# Predictions of a model fitted to DFT (not calculations)

When Mg7CrSi16 [P63] is calculated with ML-r2SCAN, the mean linear thermal expansion at 300 K is 11.7 ppm/K.

We ran ML-HSE06 + SOC on AlP/Al0.1875Ga0.8125P on In0.0625Ga0.9375As(110) (remark: this method failed a lab check) and found that its hole barrier from the first layer into the second is -0.48 eV.

When amorphous 44In2O3·36Na2O·20Ga2O3 is calculated with ML-r2SCAN+rVV10 (remark: a learned potential made the glass), the formation energy is -1.85 eV/atom.

When an antimony vacancy in MnKSb [P4/nmm] (in the growth environment that most promotes this defect) is calculated with ML-r2SCAN+rVV10 with HSE06 band edges (remark: further charges may be stable), the formation energy with Fermi level in mid gap is 1.92 eV.

We ran ML-G0W0 with spin-orbit coupling on Pb3Pa4Ba3Se16 [C2/m] and found that its estimated band gap is 2.09 eV.

When 1L PdSe2 contacted by NiSi2 (110) is calculated with ML-r2SCAN+rVV10 with HSE06 band edges (remark: this method failed a lab check), the electron barrier is 0.96 eV.

We ran ML-r2SCAN+rVV10 on amorphous 72.6TiO2·18.5Ta2O5·8.9Al2O3 (remark: a learned potential made the glass) and found that its Young's modulus is 112 GPa.

We ran ML-r2SCAN on the K2SHBr (101) surface [P21/m] (from the bulk band edges) and found that its ionization potential is 5.15 eV.

When K4HCl3 [Cmmm] is calculated with ML-r2SCAN+rVV10, the estimated band gap is 4.51 eV.

We ran ML-r2SCAN+rVV10 on amorphous Na64Si36 oxynitride with 35% N (remark: a learned potential made the glass) and found that its formation energy is -1.95 eV/atom.

When ordered Mg0.75Zn0.125Hg0.125Te [P21/m] is calculated with ML-HSEsol (remark: without LO-TO splitting), the highest zone-center phonon is 297 cm-1.

We ran ML-r2SCAN and HSE06 on ordered K1.5Na0.5MoO4 [C2/c] and found that its static dielectric constant is 7.9.

We ran ML-r2SCAN on the (011) surface of LaNi6Cu6 [Immm] and found that its work function is 4.05 eV.

We ran ML-r2SCAN+rVV10 with HSE06 band edges on Mg vacancy in Ag2MgGeTe4 [I-42m] (remark: further charges may be stable) and found that its transition level above valence band (0/-1) is 0.11 eV.

When 1L WSSe (S side down) contacted by RhTe2 is calculated with ML-r2SCAN+rVV10 with HSE06 band edges (remark: this method failed a lab check), the electron barrier is 0.88 eV.

We ran ML-r2SCAN on amorphous 43.9Al2O3·37.4SiO2·11.4P2O5·7.3K2O (remark: a learned potential made the glass) and found that its static dielectric constant is 5.82.